# Neural-network predictions for materials that may not exist

crystal; space group; method; high-frequency dielectric constant
Ac3In4SbSe4S3; P1, #1; ML-r2SCAN and r2SCAN+rVV10; 9.6